Properties predicted by machine learning for materials that may not exist (not calculations)

ML-r²SCAN gives a neutral Sr vacancy in SrMo2O5 [C2/m] (Sr-rich) a ΔEf of 5.25 eV.
ML-r²SCAN gives Be₂B₆O₁₁ [P1] a heat of formation of -2.63 eV/atom.
ML-r2SCAN on a learned potential's paths gives silver diffusion via vacancies in La₆ScAg₅ [Cmmm] (path: the easiest) a migration energy of 0.77 eV.
ML-HSE06 gives HfSiP2 [Pm] an estimated Eg of 0.00 eV.
ML-r2SCAN+rVV10 with HSE06 band edges predicts that a cubic Si(100)/cubic CoCr₂O₄(110) junction has a valence band step from the substrate to the film of 1.81 eV.
ML-r²SCAN gives LaFe2CP [Cmcm] an estimated Eg of 0.00 eV.
ML-HSE06 gives Mo₂BrCl₃F₄ [P2/c] an estimated Eg of 1.58 eV.
ML-r²SCAN gives the (0001) surface of Y5C2Te3 [P63/mmc] a work function Φ of 4.46 eV.
ML-r²SCAN gives KNiAu₃(CN)₆ [P312] an elastic shear modulus of 11.2 GPa.
ML-r2SCAN+rVV10 predicts that the cubic CdS(110)/MAX-phase Ti₂AlN(0001) interface (remark: this method failed a lab check) has a work per unit area to separate the interface into two free surfaces of 3.08 J m⁻².
ML-r2SCAN+rVV10 with HSE06 band edges predicts that C2/c Ta6S(10-1) on F-43m CdS(110) (remark: this method failed a lab check) has an electron barrier height of 0.05 eV.
an ML model of the study of adsorption in HSE06+D4 (starting from r2SCAN's structures) predicts that LaMg₄Sn₁₂Pd₇(32-1) surface [C2/m] has a ΔE_ads of C (HSE06-D4) of 3.87 eV.
ML-r2SCAN with HSE06 band edges predicts that the C_O defect in α-B₆O (remark: further charges may be stable) has a transition level ε(-/0) measured from the VBM of 2.16 eV.
ML-r²SCAN predicts that BaZnSnSe₄ [I-4] (at 300 K) has a κ_lat without phonon-isotope scattering of 1.04 W m-1 K-1.
ML-r2SCAN+rVV10 predicts that the N-terminated Ta₂N(11−21)/Pt(111) interface (remark: this method failed a lab check) has a reversible work per unit area to separate the interface into two free surfaces of 3.21 J m⁻².
ML-r2SCAN+rVV10 predicts that glassy Si₈₁As₁₂Te₇ (remark: a learned potential made the glass) has a density of 3.53 g/cm³.
ML-r²SCAN gives amorphous Al54Si46 oxide (remark: a learned potential made the glass) an estimated electronic gap counting tail states of 4.51 eV.
ML-r²SCAN gives Sc2Ti5NbN8 [P-3m1] a bulk modulus B of 279 GPa.
ML-PBEsol predicts that the (010) surface of Y2RuIrZn [Imm2] has a work function Φ of 2.91 eV.
ML-r2SCAN+rVV10 predicts that P-62m Pd2Si(10-10) on Fm-3m MgS(100) (remark: this method failed a lab check) has a work per unit area to separate the interface into two free surfaces of 0.92 J m⁻².
ML-HSE06 on a learned potential's paths gives Hf migration by the vacancy mechanism in CoHf2O5 [Cc] (charge: 2, path: the easiest) a migration energy of 2.72 eV.
ML-r2SCAN+rVV10 with HSE06 band edges gives the S_Mn defect in MgMn₄S₅ [R-3m] (remark: further charges may be stable) a transition level ε(-/0) measured from the VBM of 1.27 eV.
ML-r2SCAN+rVV10 with HSE06 band edges gives the GaTe monolayer/NiTe₂ interface (remark: this method failed a lab check) an electron barrier height of 0.92 eV.
ML-r²SCAN gives Tl in the W matrix (T = 750 K) a ΔG_seg (bulk → GB) of -1.86 eV.